Estimated by a model fitted to DFT

{"formula": "hafnon (HfSiO4)", "case": "La_Hf substitutional defect and Sr substituting for Si side by side", "xc": "estimated HSE06", "binding energy of the 0 complex [eV]": 0.63}
{"formula": "diamond", "case": "Ge_C-Sr_C pair", "xc": "estimated HSE06", "binding energy of the -1 complex [eV]": 0.35}
{"formula": "CuAu-I ordered InGaAs2", "sg": "P-4m2", "case": "Be on Ga's site next to Zr on In's site, an ordered alloy", "xc": "surrogate HSE06", "binding energy (positive if they attract) (between neutral defects) [eV]": 0.88}
{"formula": "monoclinic ZrO2", "sg": "P21/c", "case": "Sn on Zr's site next to interstitial vanadium (V, which isn't a vacancy)", "xc": "ML-estimated hybrid DFT (HSE06)", "association energy (positive = bound) for neutral pair from neutral constituents [eV]": 0.62}
{"formula": "α-Al2O3", "case": "Sr_Al-O_i pair", "xc": "ML-predicted HSE06", "fixed-charge binding energy for Sr_Al(-1) + O_i(0) → Sr_Al–O_i(-1) [eV]": 0.75}
{"formula": "zinc-blende InP", "sg": "F-43m", "case": "Ga on In's site next to interstitial Cu", "xc": "surrogate HSE06", "binding energy of the +1 complex [eV]": 0.08}
{"formula": "diamond cubic Si", "sg": "Fd-3m", "case": "complex of N in place of one Si atom and a Pd_Si substitution", "xc": "ML-HSE06", "binding energy of the pair in charge state +1 [eV]": 1.5}
{"formula": "anatase TiO2", "sg": "I41/amd", "case": "Al on Ti's site next to Sc on Ti's site", "xc": "surrogate HSE06", "Fermi-level-dependent binding energy at the conduction band's bottom [eV]": -0.09}
{"formula": "bixbyite In2O3", "sg": "Ia-3", "case": "nearest-neighbor pair of S at an O site and an Ag_In substitution", "xc": "ML-estimated HSE06", "complex binding energy with E_F at the conduction band's bottom [eV]": 0.74}
{"formula": "beta-Ga2O3", "sg": "C2/m", "case": "complex of a single B atom replacing Ga and Zn at a site normally held by Ga at nearest-neighbour separation", "xc": "ML-HSE06", "binding energy of the pair in charge state +2 [eV]": 0.23}
{"formula": "B4 ZnO", "case": "substitutional Zn on the O site and N at a site normally held by O on neighbouring sites", "xc": "ML-predicted HSE06", "binding energy at E_F = the valence band's top [eV]": -0.16}
{"formula": "zinc-blende ZnSe", "sg": "F-43m", "case": "Ge occupying one Zn site and one Ni atom in place of a host Zn atom on neighbouring sites", "xc": "ML-predicted HSE06", "energy lowering upon pairing, Ge_Zn(0) + Ni_Zn(-1) → Ge_Zn–Ni_Zn(-1) [eV]": 0.25}
{"formula": "zinc-blende GaAs", "sg": "F-43m", "case": "substitutional S on the As site paired with F at a site normally held by As at nearest-neighbour distance", "xc": "ML-HSE06", "pair binding energy at total charge -1 [eV]": 1.06}
{"formula": "w-AlN", "case": "complex of Re replacing an Al atom and an Al vacancy", "xc": "ML-estimated HSE06", "fixed-charge binding energy for Re_Al(+2) + v_Al(0) → Re_Al–v_Al(+2) [eV]": 1.14}
{"formula": "o-HfO2", "sg": "Pca21", "case": "Ba at a Hf site next to Y substituting for Hf", "xc": "estimated HSE06", "binding energy (positive if they attract) (between neutral defects) [eV]": 0.47}
{"formula": "wurtzite GaN", "sg": "P63mc", "case": "nearest-neighbour pair of the Mg-on-Ga substitution and Br substituting for N", "xc": "surrogate HSE06", "fixed-charge binding energy (q = +1) [eV]": 1.34}
{"formula": "Si2N2O", "sg": "Cmc21", "case": "Sb on Si's site next to Se on O's site", "xc": "ML-predicted HSE06", "energy lowering upon pairing, Sb_Si(-1) + Se_O(-2) → Sb_Si–Se_O(-3) [eV]": 0.98}
{"formula": "rhombohedral LaAlO3", "sg": "R-3c", "case": "complex of the Al vacancy and a vacancy on the Al site", "xc": "surrogate HSE06", "association energy for v_Al(-3) + v_Al(-3) → v_Al–v_Al(-6) [eV]": -1.33}
{"formula": "3C-SiC", "sg": "F-43m", "case": "Sn on the C site beside a Na_Si substitution", "xc": "ML-predicted HSE06", "binding energy associated with Na_Si(0) + Sn_C(0) → Na_Si–Sn_C(0) [eV]": 2.57}
{"formula": "fluorite CaF2", "case": "Ga on Ca's site next to Ge on Ca's site", "xc": "ML-HSE06", "binding energy with the Fermi level at the conduction band's bottom [eV]": 0.45}
{"formula": "h-BN", "sg": "P63/mmc", "case": "complex of nitrogen replacing a boron atom and a Sr_B substitution", "xc": "surrogate HSE06", "energy gain upon N_B(0) + Sr_B(0) → N_B–Sr_B(0) [eV]": 2.67}
{"formula": "rutile SnO2", "sg": "P42/mnm", "case": "Mg replacing a Sn atom next to a Be interstitial", "xc": "surrogate HSE06", "binding energy (positive if they attract) (Mg_Sn(0) + Be_i(+2) → Mg_Sn–Be_i(+2)) [eV]": 0.91}
{"formula": "zircon-type ZrSiO4", "case": "Cr interstitial as a nearest neighbour of the O-on-Zr substitution", "xc": "surrogate HSE06", "binding energy associated with O_Zr(0) + Cr_i(+2) → O_Zr–Cr_i(+2) [eV]": 2.54}
{"formula": "HfZrO4", "sg": "Pc", "case": "nearest-neighbor pair of a H_i interstitial and B replacing a Hf atom, an ordered alloy", "xc": "surrogate HSE06", "charge-conserving binding energy for B_Hf(+1) + H_i(+1) → B_Hf–H_i(+2) [eV]": 0.97}
{"formula": "crystalline InGaZnO4, with Ga and Zn ordered in rows", "case": "Be_i defect directly beside N at an interstitial site", "xc": "ML-predicted HSE06", "pair binding energy (Be_i(+2) + N_i(-1) → Be_i–N_i(+1)) [eV]": 1.92}
{"formula": "wurtzite BeO", "sg": "P63mc", "case": "F on O's site next to Nb on Be's site", "xc": "ML-HSE06", "binding energy for E_F pinned at the valence band's top [eV]": -2.13}
{"formula": "diamond-cubic Ge", "case": "complex of the N_i defect and Al occupying one Ge site at nearest-neighbour separation", "xc": "surrogate HSE06", "binding energy evaluated at the valence band's top [eV]": 1.06}
{"formula": "zinc-blende CdTe", "case": "Li interstitial and In occupying one Cd site side by side", "xc": "estimated HSE06", "binding energy of the pair in charge state +2 [eV]": -0.31}
{"formula": "2H-MoS2", "sg": "P63/mmc", "case": "single Zr atom replacing Mo in the first coordination shell of substitutional C on the Mo site", "xc": "ML-predicted HSE06", "binding energy in the neutral charge state [eV]": 0.79}
{"formula": "alpha-quartz SiO2", "case": "interstitial Cr next to interstitial Si", "xc": "ML-HSE06", "binding energy, neutral complex from neutral partners [eV]": 2.27}
{"formula": "Cu2O", "sg": "Pn-3m", "case": "Ta atom occupying a Cu site beside substitutional Ge on the Cu sublattice", "xc": "ML-estimated HSE06", "binding energy (attraction positive) for Ge_Cu(0) + Ta_Cu(0) → Ge_Cu–Ta_Cu(0) [eV]": 0.66}
{"formula": "cubic Sc2O3", "case": "single Na interstitial and one S atom in place of a host O atom side by side", "xc": "surrogate HSE06", "binding energy for all-neutral constituents [eV]": 0.34}